Learned estimates of DFT results for known or invented materials

We ran ML-r2SCAN+rVV10 shifted to the HSE06 gap on C18H13ClN2O (P-1) and found that its estimated onset above band gap is 0.054 eV. We ran ML-r2SCAN+rVV10 shifted to the HSE06 gap on TlKSe (P21/m) and found that its estimated onset above band gap is 0.236 eV. We ran ML-r2SCAN+rVV10 shifted to the HSE06 gap on Se11H8IN3O (P-1) and found that its estimated onset above band gap is 0.105 eV. We ran ML-r2SCAN shifted to the HSE06 gap on RuGe4P4 (P1) and found that its estimated onset above band gap is 0.274 eV. We ran ML-r2SCAN shifted to the HSE06 gap on Ca5Ti4Zn2Sn5O22 (P-1) and found that its estimated onset above band gap is 0.218 eV. When Ti3K4AsHO4F12 (Pnma) is calculated with ML-r2SCAN shifted to the HSE06 gap, the estimated onset above band gap is 0.042 eV. When Pa2SrFr2O7 (I4/mmm) is calculated with ML-r2SCAN shifted to the HSE06 gap, the estimated onset above band gap is 0.634 eV. When CoCa2H5 (I4mm) is calculated with ML-r2SCAN shifted to the HSE06 gap, the estimated onset above band gap is 0.166 eV.